{"formula": "amorphous Si49La21Bi17Sr13 oxide", "xc": "ML-r2SCAN+rVV10", "remark": "a learned potential made the glass", "formation energy E_f [eV/atom]": -2.97}
{"formula": "Ag2Ti3V2", "sg": "I4mm", "xc": "ML-DFT-r2SCAN", "B_0 [GPa]": 113}
{"formula": "Fe3Na3O12Te2 garnet", "xc": "ML-r2SCAN+rVV10", "shear modulus [GPa]": 51}
{"formula": "NiPt", "sg": "P4/mmm", "case": "(101) slab", "xc": "an ML model of the study of adsorption in HSE06 (starting from r2SCAN's structures)", "adsorption energy E_ads of O at the HSE06 level [eV]": 0.86}
{"formula": "a-GaBN2/GaN gate stack", "xc": "ML-r2SCAN with hybrid band edges", "remark": "a learned potential made the glass; this method failed a lab check", "electron injection barrier [eV]": 1.43}
{"formula": "TiGe4O10", "sg": "P-1", "xc": "ML-DFT-r2SCAN", "predicted band gap E_g [eV]": 2.53}
{"formula": "amorphous AlBON (31.3 at.% Al, 12.2 at.% B, 39 at.% O and 17.5 at.% N)", "xc": "ML-r2SCAN+rVV10", "remark": "a learned potential made the glass", "ρ [g cm⁻³]": 2.85}
{"formula": "La2AlFe2Ir4", "sg": "R3", "xc": "ML-DFT-r2SCAN", "B_0 [GPa]": 150}
{"formula": "As4CaS12Zn3", "sg": "P21", "xc": "ML-DFT-r2SCAN", "shear modulus [GPa]": 13.5}
{"formula": "Ir3Zn/a-ZrO2 interface", "xc": "ML-DFT-r2SCAN", "remark": "a learned potential made the glass; this method failed a lab check", "eWF [eV]": 4.53}
{"formula": "Bi3Fe2O14Sb3", "sg": "Imma", "xc": "ML-DFT-r2SCAN", "formation energy from the elements [eV/atom]": -1.48}
{"formula": "a-SiO2/(La,Al)O_x/a-HfO2 (La:Al = 50:50 in the interlayer)", "xc": "ML-DFT-r2SCAN", "remark": "a learned potential made the glass; this method failed a lab check; the HfO2 is largely crystalline", "ΔV_T [V]": -0.354}